Estimates for ideal, clean interfaces

- Pm-3m LuMg(110) covered by P4/mbm Ta3B2(100): surrogate r2SCAN+rVV10 interfacial work of separation 3.5 J/m2
- Pnma YCuS2(100) covered by Pm-3m ScPt3(100): surrogate r2SCAN+rVV10 (remark: this method failed a lab check: work of separation) interfacial work of separation 1.7 J/m2
- P-3m1 BaMg2P2(0001) covered by Fm-3m Al(100): surrogate r2SCAN+rVV10 (remark: this method failed a lab check: work of separation) interfacial work of separation 0.87 J/m2
- Im-3m Li(100) covered by Pm-3m Sc3InN(110): surrogate r2SCAN+rVV10 interfacial work of separation 1.55 J/m2
- R-3m LiRhO2(10-14) covered by C2/m CuAl(11-2): surrogate r2SCAN+rVV10 (remark: this method failed a lab check: work of separation) interfacial work of separation 2.51 J/m2
- I4/mmm BaO2(110) covered by P6/mmm LaCu2(10-11): surrogate r2SCAN+rVV10 (remark: this method failed a lab check: work of separation) interfacial work of separation 0.83 J/m2
- Pm-3m BaNbO3(111) covered by Pm-3m Ni3Ge(111): surrogate r2SCAN+rVV10 interfacial work of separation 2.98 J/m2
- Fm-3m Ir2P(110) on Fm-3m ThO2(110): surrogate r2SCAN+rVV10 (remark: this method failed a lab check: work of separation) interfacial work of separation 1.77 J/m2
- Fm-3m PbTe(100) on P4mm BaTiO3(100): surrogate r2SCAN+rVV10 interfacial work of separation 0.55 J/m2
- P-3m1 ZrTe2(0001) covered by Pnma MoGe2(101): surrogate r2SCAN+rVV10 interfacial work of separation 0.86 J/m2
- Fm-3m Li2Te(110) covered by Pn-3m SiC2N4(100): surrogate r2SCAN+rVV10 interfacial work of separation 1.19 J/m2
- Fm-3m Co2MnSn(110) on I41/amd Mo2N(101): surrogate r2SCAN+rVV10 interfacial work of separation 4.38 J/m2
- Pbcn Mo2C(111) covered by P4/mmm FeNi(101): surrogate r2SCAN+rVV10 interfacial work of separation 3.64 J/m2
- P63mc ZnS(0001)A covered by P2/c ZnWO4(110): surrogate r2SCAN+rVV10 interfacial work of separation 1.04 J/m2
- Aea2 Si2CN4(100) covered by Pm-3m SrHg(110): surrogate r2SCAN+rVV10 (remark: this method failed a lab check: work of separation) interfacial work of separation 1.37 J/m2
- P63mc AlN(11-20) covered by Fm-3m Li2O(111): surrogate r2SCAN+rVV10 interfacial work of separation 1.37 J/m2
- Pm-3m HoRh(111) on I-42m Ag2BaGeS4(110): surrogate r2SCAN+rVV10 (remark: this method failed a lab check: work of separation) interfacial work of separation 2.39 J/m2
- P42/mnm ZnF2(101) covered by P-62m TaN(11-20): surrogate r2SCAN+rVV10 (remark: this method failed a lab check: work of separation) interfacial work of separation 1.52 J/m2
- film of Li(110) on S-terminated Ti2SC(0001): surrogate r2SCAN+rVV10 (remark: this method has passed no lab check, and failed one on pairs that react) interfacial work of separation 2.94 J/m2
- P-6m2 NbN(10-12) on I41/amd Sn(110): surrogate r2SCAN+rVV10 interfacial work of separation 2.66 J/m2
- Fm-3m MnO(100) covered by Pm-3m LaMg(100): surrogate r2SCAN+rVV10 (remark: this method failed a lab check: work of separation) interfacial work of separation 1.43 J/m2
- Fm-3m Co2FeAl(110) covered by Fm-3m Rh(111): surrogate r2SCAN+rVV10 interfacial work of separation 4.81 J/m2
- film of Ce(001) on Al-terminated Ti3AlC2(0001): surrogate r2SCAN+rVV10 (remark: this method has passed no lab check, and failed one on pairs that react) interfacial work of separation 2.56 J/m2
- film of V(110) on NiGe(210): surrogate r2SCAN+rVV10 (remark: this method has passed no lab check, and failed one on pairs that react) interfacial work of separation 3.84 J/m2
- R-3m CuRhO2(11-20) covered by P-3m1 Ba3MgNb2O9(0001): surrogate r2SCAN+rVV10 interfacial work of separation 1.67 J/m2
- Cmcm ZrSi2(021) on Pnma ZrGe(110): surrogate r2SCAN+rVV10 interfacial work of separation 2.42 J/m2
- Fm-3m Fe3Al(100) on Im-3m Na(100): surrogate r2SCAN+rVV10 interfacial work of separation 1.13 J/m2
- Fm-3m Cu(100) on I-42m Ag2BaGeS4(100): surrogate r2SCAN+rVV10 (remark: this method failed a lab check: work of separation) interfacial work of separation 1.29 J/m2
- Fd-3m C(100) covered by Pm-3m HoTl(111): surrogate r2SCAN+rVV10 (remark: this method failed a lab check: work of separation) interfacial work of separation 3.28 J/m2
- P21/c NdPO4(010) on Fm-3m CaF2(111): surrogate r2SCAN+rVV10 interfacial work of separation 0.68 J/m2
- P42/mnm RuO2(110) covered by P4/nmm ZrSiSe(001): surrogate r2SCAN+rVV10 interfacial work of separation 0.44 J/m2
- Pnma TiB(210) covered by Im-3m Mo(100): surrogate r2SCAN+rVV10 interfacial work of separation 5.53 J/m2